Machine-learning estimates, not calculations

Compound & Functional & Remark & Work of separation (WoS) [J/m²] \\
\hline
VH2(110)/BaAgSb(11-20) & ML-estimated r²SCAN+rVV10 & this method failed a lab check: work of separation & 1.27 \\